Estimated by a model fitted to DFT

GaN, Se_N + V_N complex, q = +2, wurtzite
functional: ML-estimated r2SCAN
long-range migration barrier: 4.26 eV

In2O3, vacancy-mediated Cd_In (V_In partner) carrying total charge -4, bixbyite
functional: ML-estimated r2SCAN
migration barrier: 2.12 eV

La2O3 (P-3m1), substitutional Ni on the La sublattice diffusing with a La vacancy [-2], hexagonal
functional: estimated r2SCAN
migration barrier: 1.93 eV

zinc-blende BAs, -1 state of La on the B site paired with a B vacancy
functional: surrogate r2SCAN
kinetic barrier to long-range diffusion: 3.99 eV

zinc-blende InP, Ni in interstitial configuration in charge state +1
functional: ML-r2SCAN
energy barrier for diffusion (excluding formation): 0.51 eV

SiC (P63mc), vacancy-assisted Bi on Si sites (with V_Si), q = 0, 4H
functional: surrogate r2SCAN
long-range migration barrier: 5.21 eV

YF3, interstitial As in charge state +5, orthorhombic
functional: ML-r2SCAN
kinetic barrier to long-range diffusion: 2.33 eV

cuprite Cu2O, C in interstitial configuration, q = -2
functional: ML-predicted r2SCAN
migration barrier: 1.22 eV

Y2O3 (Ia-3), Se migration by the vacancy mechanism, bixbyite, on O's site, paired with a vacancy of O, charge +2
functional: ML-predicted r2SCAN
diffusion barrier: 1.92 eV

ZrO2, mobile interstitial Sb, q = +3, tetragonal
functional: estimated r2SCAN
migration enthalpy: 1.87 eV

Rh (Fm-3m), vacancy-assisted P on Rh sites (with V_Rh), fcc
functional: ML-predicted r2SCAN
rate-limiting migration barrier: 1.13 eV

Y3Al5O12 (Ia-3d), Mo migration by the interstitial mechanism, garnet, charge +2
functional: surrogate r2SCAN
migration enthalpy: 1.24 eV